Estimates, from a fitted model

# ML-estimated fundamental band gap [eV]; ML-estimated characteristic Debye temperature [K]
Ba2CdB5.8Al0.2O12 4.6 350
CdSi0.01Ge0.99As2 [I-42d] 0.60 244
EuLa3Rb3Se7 2.1 186
Ca2CrO4 1.1 531
RbTa3Se2O12 3.9 308
Al4Ge3 0.79 376
Ga2Na2SiS6 3.6 268
LiMg0.4Zn0.6B14 1.9 1150
Ba0.53Ca0.47ZrO3 5.1 544
Ho2BaSe4 [Pnma] 2.2 225
KGeHO3 5.1 348
P0.2As1.8S5 2.4 195
MgBaS2 3.8 297
Ga1.85Cu0.1Se2.9 2.0 242
AlTmBa2Te5 [Cmc2_1] 1.4 174
AgAsPtSe2 0.54 202
Ga5S4AuCl4 2.6 191
Ag7.25Cu0.75GeTe6 0.49 149
Ba3Mg2F2S4 3.8 294
Bi4Sn2Al2O11 2.9 345
BaCu2Ge0.47Sn0.53Se4 [P3_1] 1.7 225
MoFeYO6 2.0 414
NbCs3S4 3.3 142
Zn6K3BP6 1.7 298